Neural-network predictions

Within ML-RPBE, Al2Cu3(0001) surface (R-3m, no. 166) is found to have a RPBE-calculated oxygen adsorption energy ΔE_O* of -0.28 eV.
Bi2IrO5(2 0 -1) surface (C2/m, no. 12) was studied in ML-RPBE, where its RPBE-calculated carbon adsorption energy ΔE_C* equals 3.79 eV.
The (100) surface of Pt3GaN (Pm-3m) was studied in ML-r2SCAN meta-GGA, where its ΔE_ads(COOH) at the r²SCAN level equals -1.22 eV.
Within ML-r2SCAN meta-GGA, Sr3MgAl(0 0 1) surface (Cmcm, no. 63) is found to have an oxygen adsorption energy calculated with the r²SCAN functional of -2.77 eV.